glassy Ga<sub>0.08</sub>Ge<sub>0.39</sub>Te<sub>0.32</sub>Se<sub>0.21</sub> / ML-HSE06 (remark: a learned potential made the glass) / predicted band gap E<sub>g</sub> excluding band-tail states 1.49 eV
glassy Ge<sub>0.4</sub>As<sub>0.11</sub>Sb<sub>0.15</sub>Te<sub>0.34</sub> / ML-r2SCAN+D3 (remark: a learned potential made the glass) / predicted band gap E<sub>g</sub> excluding band-tail states 0.99 eV